At the ML-r2SCAN+rVV10 level, CuPd(110) on WSi2(110) (molybdenum disilicide structure) (remark: this method failed a lab check) shows an ideal work of separation of 3.90 J/m2. At the ML-r2SCAN+rVV10 level, the Pb(001)–graphite-type C(0001) interface (remark: this method failed a lab check) shows an ideal work of separation of 0.34 J/m2. According to ML-r2SCAN+rVV10, the V(110)–LaInO₃(001) interface (remark: this method failed a lab check) has an ideal work of separation of 3.66 J/m2. At the ML-r2SCAN+rVV10 level, the Sb(0001)–WSi₂(001) interface (remark: this method failed a lab check) shows an ideal work of separation of 1.06 J/m2. According to ML-r2SCAN+rVV10, the TiAl(101)–IrO₂(100) interface (remark: this method failed a lab check) has an ideal work of separation of 5.62 J/m2. At the ML-r2SCAN+rVV10 level, the Cr(110)–MgTiO₃(10−14) interface (remark: this method failed a lab check) shows an ideal work of separation of 1.81 J/m2. According to ML-r2SCAN+rVV10, the Mo(110)–LaScO₃(010) interface (remark: this method failed a lab check) has an ideal work of separation of 1.81 J/m2. According to ML-r2SCAN+rVV10, the Ni(111)–BAs(110) interface (remark: this method failed a lab check) has an ideal work of separation of 2.70 J/m2. According to ML-r2SCAN+rVV10, the Pd(001)–Mo₂N(001) interface (remark: this method failed a lab check) has an ideal work of separation of 3.75 J/m2. At the ML-r2SCAN+rVV10 level, the Ru(0001)–Pd₂Si(11−21) interface (remark: this method failed a lab check) shows an ideal work of separation of 4.03 J/m2. At the ML-r2SCAN+rVV10 level, the CoAl(110)–GaN(11−20) interface (remark: this method failed a lab check) shows an ideal work of separation of 2.13 J/m2. According to ML-r2SCAN+rVV10, the Ru(0001)–SnO₂(101) interface (remark: this method failed a lab check) has an ideal work of separation of 2.48 J/m2. At the ML-r2SCAN+rVV10 level, La(111) on B-ended TiB2(0001) (aluminium diboride structure) (remark: this method failed a lab check) shows an ideal work of separation of 4.55 J/m2. At the ML-r2SCAN+rVV10 level, the Sn(100)–YF₃(111) interface (remark: this method failed a lab check) shows an ideal work of separation of 0.35 J/m2. At the ML-r2SCAN+rVV10 level, the Ca(001)–SrSnO₃(001) interface (remark: this method failed a lab check) shows an ideal work of separation of 2.91 J/m2. According to ML-r2SCAN+rVV10, the Cu(001)–TiSi(210) interface (remark: this method failed a lab check) has an ideal work of separation of 3.04 J/m2. According to ML-r2SCAN+rVV10, the Mo(110)–ReB₂(10−10) interface (remark: this method failed a lab check) has an ideal work of separation of 5.57 J/m2. According to ML-r2SCAN+rVV10, the CuPd(110)–Ni₂Si(210) interface (remark: this method failed a lab check) has an ideal work of separation of 3.66 J/m2. According to ML-r2SCAN+rVV10, the Ce(001)–W₂C(111) interface (remark: this method failed a lab check) has an ideal work of separation of 3.60 J/m2. According to ML-r2SCAN+rVV10, Ta(110) on VC(001) (rock salt structure) (remark: this method failed a lab check) has an ideal work of separation of 4.21 J/m2. At the ML-r2SCAN+rVV10 level, the Cu₃Au(111)–RhSi(110) interface (remark: this method failed a lab check) shows an ideal work of separation of 2.72 J/m2. According to ML-r2SCAN+rVV10, Ag(111) on ReB2(10−10) (rhenium diboride structure) (remark: this method failed a lab check) has an ideal work of separation of 2.74 J/m2. According to ML-r2SCAN+rVV10, the Cu(111)–polar orthorhombic hafnia-type ZrO₂(210) interface (remark: this method failed a lab check) has an ideal work of separation of 1.08 J/m2. According to ML-r2SCAN+rVV10, the Pd(111)–B-terminated TiB₂(0001) interface (remark: this method failed a lab check) has an ideal work of separation of 4.51 J/m2.